Estimates, from a fitted model

For each compound: ML-estimated formation enthalpy [eV atom⁻¹]; ML-estimated melting point [kelvin]
Cu0.09In0.91Cr2Se4 = -0.68 1337
Na0.1Ti0.9O2 (space group I41/amd) = -3.19 1767
Ca4Rh3 = -0.34 1071
WTi3 = -0.01 1837
K2Mo3O12Zr (space group C2/c) = -2.39 1259
AlRbS2 = -1.57 1269
Pb4Rb15 = -0.18 660
CrAl2F9 = -3.55 1345
Hg2Cs5I4Br5 = -1.44 667
Ga2Ba3O6 = -2.73 1746
KTlTe2 = -0.62 840
Y2Te2O7 = -2.48 1545
CaO6 = -0.84 586
Cu4Mg3Hf = -0.13 1129
Na4VN3 = -0.57 1146
BrCl = -0.12 219